Machine-learning estimates, not calculations

{"compound": "cubic TiW(100) [bcc (100)]/tetragonal FeF2(101)", "method": "ML-r²SCAN+rVV10", "remark": "this method failed a lab check: work of separation", "work per unit area to separate the interface into two free surfaces [J/m2]": 2.19}
{"compound": "orthorhombic Sr3As4(110)/cubic CrN(100)", "method": "ML-r²SCAN+rVV10", "work per unit area to separate the interface into two free surfaces [J/m2]": 1.04}
{"compound": "Zr(0001) in contact with VC(110) (rock salt structure)", "method": "ML-r²SCAN+rVV10", "remark": "this method has passed no lab check, and failed one on pairs that react", "reversible work per unit area to separate the interface into two free surfaces [J/m2]": 5.7}
{"compound": "hexagonal Nb2AlC(0001)/cubic Nb3Pt(100)", "method": "ML-r²SCAN+rVV10", "work per unit area to separate the interface into two free surfaces [J/m2]": 5.26}
{"compound": "orthorhombic PtGe(001)/tetragonal PbTiO3(100)", "method": "ML-r²SCAN+rVV10", "remark": "this method failed a lab check: work of separation", "work per unit area to separate the interface into two free surfaces [J/m2]": 1.18}
{"compound": "cubic YbPd(111)/cubic Cu(111)", "method": "ML-r²SCAN+rVV10", "work per unit area to separate the interface into two free surfaces [J/m2]": 2.77}
{"compound": "Pnma ZrGe(010) on P42/mnm RuIn3(001)", "method": "ML-r²SCAN+rVV10", "remark": "this method failed a lab check: work of separation", "work per unit area to separate the interface into two free surfaces [J/m2]": 1.94}
{"compound": "hexagonal Hf(0001)/cubic TlCl(110)", "method": "ML-r²SCAN+rVV10", "remark": "this method failed a lab check: work of separation", "work per unit area to separate the interface into two free surfaces [J/m2]": 1.49}
{"compound": "orthorhombic Ag5SbS4(010)/rhombohedral TlBiS2(01-12)", "method": "ML-r²SCAN+rVV10", "work per unit area to separate the interface into two free surfaces [J/m2]": 0.6}
{"compound": "cubic VTc(100)/cubic CaO(100)", "method": "ML-r²SCAN+rVV10", "remark": "this method failed a lab check: work of separation", "work per unit area to separate the interface into two free surfaces [J/m2]": 1.52}
{"compound": "cubic ZrW2(110)/hexagonal Zr5Si3(10-10)", "method": "ML-r²SCAN+rVV10", "work per unit area to separate the interface into two free surfaces [J/m2]": 5.64}
{"compound": "cubic FeNi3(111)/cubic CdSe(111)A", "method": "ML-r²SCAN+rVV10", "remark": "this method failed a lab check: work of separation", "work per unit area to separate the interface into two free surfaces [J/m2]": 1.67}